Estimates only: a machine-learned model predicted what each named method would give, and no value below is a calculation or measurement. Some random noise has been added.

For the Nb(110)/ZrO2(101) (tetragonal zirconia structure) boundary decorated with 10.3 atoms/nm² of Mn (remark: this method failed a lab check: a work of adhesion's change between two substrates), ML-estimated r2SCAN+rVV10 gives the work of separation (relaxed separated slabs minus the joined interface, per unit area, with the impurity on its preferred side) as about 2.2 J/m2.
For the relaxed separation energy per unit area of the Rh(111)/WO3(010) (monoclinic tungsten trioxide structure) interface with 1/2 ML of H (remark: not checked against measurements), ML-estimated r2SCAN yields 0.4 J/m2.
For an interstitial S atom at an interface site in the Ta5Si3/SiGe(001) stack (remark: an idealized interface), the ML-estimated r2SCAN dopant segregation energy (best interface site relative to the semiconductor interior, negative if the interface is preferred) is about -3.3 eV.
The short answer is that the ML-estimated r2SCAN segregation energy (best interface site versus semiconductor bulk, negative values favour pile-up) for the ZrPt3/SiGe(001) heterointerface hosting Mg substituting for Si (remark: an idealized interface) is -1.4 eV.
Note on the Sc interstitial directly beside B substituting for Si in SiGe, ordered as zinc blende (the real alloy is random) (remark: all defects neutral): defect-defect binding energy with ML-estimated HSE06 is 1.5 eV.
The trapping energy (energy released when the neutral cluster binds one more neutral interstitial) that ML-estimated HSE06 assigns to a monovacancy with three Sb substituted in its first shell in Si (Fd-3m) with an interstitial Al atom attached is 4.2 eV.
The neutral binding energy (referenced to the two isolated neutral defects, positive if pairing is favoured) that ML-estimated HSE06 assigns to a defect pair in monolayer WSe2 with the Na-on-W substitution next to Zn at a site normally held by W is about 0.5 eV.
The value we adopt for the ML-estimated r2SCAN+rVV10 work of separation after relaxation of the Cu(111)/ZrO2-ended BaZrO3(001) (cubic perovskite structure) interface after the addition of Cl at an areal density of 11.4 nm^-2 (remark: this method failed a lab check: a work of adhesion's change between two substrates) is 0.49 J/m².
